Properties predicted by machine learning for materials that may not exist.

| Crystal | Symmetry | Method | Remark | Result |
|---|---|---|---|---|
| amorphous Nb0.6Mg0.4O2.3 on SiGe | - | ML-r2SCAN with hybrid band edges | a learned potential made the glass; this method failed a lab check | electron barrier 0.94 eV |
| CaAc2Ta2N6 | Cm, #8 | ML-HSE06 hybrid DFT | - | predicted band gap 1.44 eV |
| (100) TaMn2MoRh12 surface | P4/mmm, #123 | ML-r2SCAN meta-GGA | - | adsorption energy of NH3 by r2SCAN -1.08 eV |
| amorphous Al40Zr25Si24K11 oxide | - | ML-r2SCAN meta-GGA | a learned potential made the glass | static dielectric constant 9.3 |